ML-HSE06 gives tetragonal Na2HgGeS4 in I-42m a high-frequency relative permittivity of 4.98.
ML-r2SCAN gives the (110) facet of monoclinic SbO(VO4) in C2/c a surface energy of 0.79 J/m2.
ML-r2SCAN gives orthorhombic Sr2Cu2O4Se in Pnma (remark: without LO-TO splitting) a highest phonon wavenumber at q = 0 (without LO–TO splitting) of 671 1/cm.
ML-r2SCAN+rVV10 predicts that Pm-3m TbZn(100) on Fm-3m KH(100) (remark: this method failed a lab check) has a work of separation per unit area of 0.72 J/m2.